Learned estimates of DFT results for materials that may not exist (not first-principles results)

We ran ML-r2SCAN on B4 Ir5 Lu2 (space group Fmmm, #69) and found that its A^U is 0.40.
When Bi5 Br1 Sr8 (space group I4̄, #82) is calculated with ML-r2SCAN+rVV10, the m*_h,∥c is 0.69 m₀.
When Cu5 P1 Sn1 (space group P4/mmm, #123) is calculated with ML-r2SCAN, the C_abs/V of a small sphere in water (700–1350 nm) is 8.45 μm²/μm³.
When Cr2 Ir9 Ru1 (space group P4/mmm, #123) is calculated with ML-r2SCAN, the imaginary part of the interband dielectric function at 2 eV is 41.0.
When Cu1 Mg2 Rb1 S4 (space group Cmcm, #63) is calculated with ML-r2SCAN, the hole effective mass including the polaron correction is 2.63 m₀.
When Co4 Ru1 Ta5 (space group P4/mmm, #123) is calculated with ML-r2SCAN, the ω_p,min is 2.86 eV.
When Ca3 P4 (space group Fdd2, #43) is calculated with ML-r2SCAN+rVV10, the Debye characteristic temperature from the first moment of the phonon spectrum is 417 K.
When YSb3O9 (space group P21/m) is calculated with ML-r2SCAN, the Young's modulus E is 223 GPa.